# Values estimated by a neural network (not simulated directly)

compound & space group & case & functional & remark & result \\
\hline
lithium magnesium telluride Li7MgTe2 & No. 160 & (11-20) surface & ML-r2SCAN+rVV10 & - & surface energy γ 0.49 J/m2 \\
SrHBr bilayer & - & - & ML-r2SCAN+rVV10 & this method failed a lab check & separation energy per unit area 0.320 J/m2 \\
intermetallic ScNiPdAl & No. 216 & - & ML-r2SCAN & - & intraband plasma frequency 5.58 eV \\
strontium cadmium silicide Sr3CdSi2 & No. 72 & (121) surface, from the bulk band edges & ML-HSE06 & - & ionization potential 2.82 eV \\
InGaSb (In content 50%)/InAlAs (In content 93.75%) interface on InAs0.3125P0.6875(001) & - & - & ML-HSE06 with spin–orbit coupling & this method failed a lab check & ΔE_v (first layer relative to the second layer) 0.92 eV \\
Sc2PdPt2Zn & Ibam & - & ML-r2SCAN & - & compression modulus 140 GPa \\
C-H glass (24 at.% H, balance C, mass density 2.044 g cm⁻³) & - & - & ML-r2SCAN+rVV10 & a learned potential made the glass & Young's modulus (Y) 197 GPa \\
scandium telluride Sc2Te3 & No. 166 & - & ML-G0W0 with spin-orbit coupling & - & predicted bandgap energy 1.24 eV \\